Predictions of a model fitted to DFT for known or invented materials (not first-principles results):

CP3Ti4 (0001) surface (P-3m1)
functional: ML-RPBE
H adsorption energy (RPBE): -0.63 eV

TlIO3 (thallous iodate) (R3m), (10-14) surface
functional: ML-RPBE
S adsorption energy (RPBE): 1.03 eV

Au5Ir2Ni (001) surface (P4/mmm)
functional: ML-r2SCAN
E_ads(H) from r2SCAN: 0.07 eV

Ti2PdGe2 (P4/mbm), (100) surface
functional: ML-RPBE
OH adsorption energy using the revised PBE functional of Hammer, Hansen and Nørskov: -1.70 eV

S3TlY4 (20-23) surface (P63/mmc)
functional: ML-RPBE
CO adsorption energy using the revised PBE functional of Hammer, Hansen and Nørskov: -1.33 eV

InMn4Sn8 (321) surface (I4/mmm)
functional: ML-BEEF-vdW, on RPBE's structures
H adsorption energy (BEEF-vdW): 0.10 eV

Mg2VO4 (Cm), (10-1) surface
functional: ML-RPBE
H adsorption energy (RPBE): 0.03 eV

MoNb4Sb4 (110) surface (I4/m)
functional: ML-r2SCAN
E_ads(H) from r2SCAN: 0.10 eV

BCa2Ga2La4Os2 (11-22) surface (P63/mmc)
functional: ML-r2SCAN
E_ads(H) from r2SCAN: -0.93 eV

Hf6N8Sc (100) surface (P-1)
functional: ML-RPBE
H adsorption energy (RPBE): -0.27 eV

Al2Ge2Zr (021) surface (Cmcm)
functional: ML-RPBE
H adsorption energy (RPBE): -0.05 eV

BBe7Pd24 (106) surface (P4mm)
functional: ML-r2SCAN
E_ads(H) from r2SCAN: -0.61 eV

BaCaGaGe (010) surface (Amm2)
functional: ML-RPBE
N adsorption energy (RPBE): -0.19 eV

Au2Ni9Sn3Te6 (01-14) surface (P3)
functional: ML-RPBE
O adsorption energy (RPBE): 1.04 eV

AlCdCsTe3 (010) surface (Cmcm)
functional: an ML model of the study of adsorption in HSE06 (starting from r2SCAN+rVV10's structures)
HSE06 adsorption energy of H: 1.66 eV

PdHfSn (P4/nmm), (001) surface
functional: ML-RPBE
OH adsorption energy using the revised PBE functional of Hammer, Hansen and Nørskov: -0.37 eV

O4SbV (11-2) surface (C2/m)
functional: ML-r2SCAN
*NH3 adsorption energy ΔE from r2SCAN: -1.25 eV

Th10Pt8Sn5 (Cm), (11-1) surface
functional: ML-r2SCAN
E_ads(Cl) from r2SCAN: -2.73 eV

LiNp2S4 (Fd-3m), (310) surface
functional: ML-BEEF-vdW, on RPBE's structures
CH3 adsorption energy (BEEF-vdW): 0.71 eV

NbMnC2 (R-3m), (10-14) surface
functional: an ML model of the study of adsorption in HSE06 (starting from r2SCAN's structures)
HSE06 adsorption energy of H: -0.23 eV

Bi3Cu2Sr3 (010) surface (Cmcm)
functional: ML-RPBE
C adsorption energy (RPBE): 3.98 eV

Fe4NbAl2 (R-3m), (0001) surface
functional: ML-BEEF-vdW, on RPBE's structures
H adsorption energy (BEEF-vdW): -0.36 eV

YNbO4 (yttrium niobate) (P6/mmm), (10-12) surface
functional: ML-r2SCAN
E_ads(N) from r2SCAN: 1.98 eV

Au2CoY2 (001) surface (C2/m)
functional: ML-RPBE
Cl adsorption energy (RPBE): -2.26 eV

CaHfO3 (calcium hafnate) (Pnma), (010) surface
functional: ML-r2SCAN
E_ads(F) from r2SCAN: -0.04 eV

N4Re2Zr3 (10-10) surface (P63/mmc)
functional: ML-RPBE
CH3 adsorption energy using the revised PBE functional of Hammer, Hansen and Nørskov: 0.01 eV

ScGe (P21/m), (011) surface
functional: ML-r2SCAN
E_ads(H) from r2SCAN: -0.27 eV

MgRh5Sc2Si2 (110) surface (P4/mbm)
functional: ML-RPBE
C adsorption energy (RPBE): 1.98 eV

GaTm2Zn (102) surface (P4/mmm)
functional: an ML model of the study of adsorption in HSE06 (starting from r2SCAN's structures)
HSE06 adsorption energy of H: -0.87 eV

CuO6WZn2 (010) surface (P21/c)
functional: an ML model of the study of adsorption in HSE06+D4 (starting from r2SCAN's structures)
HSE06-D4 adsorption energy of CO: -0.70 eV

Cu2GeSTe2 (110) surface (Cmc21)
functional: ML-RPBE
H adsorption energy (RPBE): 0.21 eV

CsCaFe4P4 (P4/mmm), (001) surface
functional: ML-r2SCAN
E_ads(O) from r2SCAN: -0.27 eV